Ru4Ni5 [C2/m] by ML-r2SCAN => maximum on-site magnetic moment 0.62 μ_B
Sc3Tl2InF18 [R-3] by ML-r2SCAN+U and HSE06 => ionic contribution to the dielectric constant 5.5
Ba2PdVAs2O2 [P63mc] by ML-r2SCAN => cohesive energy E_c 4.90 eV/atom
YH3 [Cmc21] by ML-r2SCAN => cell volume per atom 9.59 A^3/atom